{"formula": "CH4OP2", "sg": "No. 113", "xc": "ML-r²SCAN+rVV10 shifted to the HSE06 gap", "refractive index at long wavelengths": 1.77}
{"formula": "Co2SrO4", "sg": "No. 227", "xc": "ML-r²SCAN+U shifted to the HSE06 gap", "refractive index at long wavelengths": 2.20}
{"formula": "Tl2YPuSe4", "sg": "No. 10", "xc": "ML-r²SCAN+rVV10 shifted to the HSE06 gap", "refractive index at long wavelengths": 2.64}
{"formula": "Cl3(B12H12)At", "sg": "No. 166", "xc": "ML-r²SCAN shifted to the HSE06 gap + spin-orbit coupling", "refractive index at long wavelengths": 1.82}
{"formula": "BaSn2S4", "sg": "No. 9", "xc": "ML-r²SCAN+rVV10 shifted to the HSE06 gap", "refractive index at long wavelengths": 2.49}
{"formula": "Rb6FeBr8", "sg": "No. 71", "xc": "ML-r²SCAN+U+rVV10 shifted to the HSE06 gap", "refractive index at long wavelengths": 1.64}
{"formula": "Sn4GeTe6", "sg": "No. 9", "xc": "ML-r²SCAN+rVV10 shifted to the HSE06 gap", "refractive index at long wavelengths": 4.46}
{"formula": "Na4AlNH4", "sg": "P3m1", "xc": "ML-r²SCAN+rVV10 shifted to the HSE06 gap", "refractive index at long wavelengths": 1.76}
{"formula": "Mg3SnTe4", "sg": "No. 13", "xc": "ML-r²SCAN+rVV10 shifted to the HSE06 gap", "refractive index at long wavelengths": 3.39}
{"formula": "Sr2RuSbO6", "sg": "No. 14", "xc": "ML-r²SCAN shifted to the HSE06 gap", "refractive index at long wavelengths": 2.26}
{"formula": "Ca2NI", "sg": "R-3m", "xc": "ML-r²SCAN+rVV10 shifted to the HSE06 gap", "refractive index at long wavelengths": 2.25}
{"formula": "NaCaIrH6", "sg": "No. 216", "xc": "ML-r²SCAN shifted to the HSE06 gap", "refractive index at long wavelengths": 1.93}
{"formula": "RbBa2US5", "sg": "No. 71", "xc": "ML-r²SCAN+rVV10 shifted to the HSE06 gap", "refractive index at long wavelengths": 2.23}
{"formula": "B12H21ClN2O", "sg": "No. 2", "xc": "ML-r²SCAN+rVV10 shifted to the HSE06 gap", "refractive index at long wavelengths": 1.69}
{"formula": "C6H9N7O3", "sg": "No. 2", "xc": "ML-r²SCAN+rVV10 shifted to the HSE06 gap", "refractive index at long wavelengths": 1.79}
{"formula": "C10H18Tl2N2O12", "sg": "No. 5", "xc": "ML-r²SCAN+rVV10 shifted to the HSE06 gap", "refractive index at long wavelengths": 1.71}